In place of calculations or measurements, all entries below give a machine-learned model's estimate of what the named method would yield. Some random noise has been added.

This section concerns the Mg/Si(110) heterointerface hosting interstitial S (remark: an idealized interface), whose interfacial dopant segregation energy in estimated DFT-r2SCAN is -3.9 eV.
For reference, the estimated r2SCAN+rVV10 separation energy per unit area (after relaxation, impurity kept on the side that minimizes the energy) for TiAl(101) on Hf-terminated SrHfO3(101) with 2.3 atoms/nm² of Cl trapped beneath the film (remark: this method failed a lab check: a work of adhesion's change between two substrates) is 0.45 J m-2.
With the estimated DFT-HSE06 functional, the binding energy Eb (neutral defects, positive = bound) for the complex formed by C replacing F and a vanadium interstitial defect in cubic calcium difluoride works out to 6.5 eV.
Method: estimated DFT-r2SCAN; property: dopant segregation energy (best interface site relative to the semiconductor interior, negative if the interface is preferred); structure: a substitutional Mg atom at the boundary between Si(111) and a film of ZrGe (remark: an idealized interface); value: -3.3 eV.
With the estimated DFT-HSE06 functional, the complex binding energy (isolated defects minus complex) for neutral pair from neutral constituents for a vacancy of Ge next to interstitial Au in diamond-cubic Ge (Fd-3m) works out to 3.3 eV.
Density functional theory with estimated DFT-r2SCAN puts the relaxed film-substrate work of separation for the Ir(111)-on-RuO2(110) interface carrying S at a coverage of 3/4 ML (remark: not checked against measurements) at 0.2 J m-2.
Here the binding energy of the complex (positive if bound) for neutral defects for a Pt–Se defect pair (Pt_i–Se_Sb) in gallium(III) antimonide-I is given by estimated DFT-HSE06 as 0.51 eV.
The short answer is that the estimated DFT-r2SCAN segregation energy (best interface site versus semiconductor bulk, negative values favour pile-up) for a-Al0.6Ti0.4O1.7 on Si(001) with one N atom in an interstitial position at the interface (remark: an idealized interface; a learned potential made the glass) is -1.0 eV.
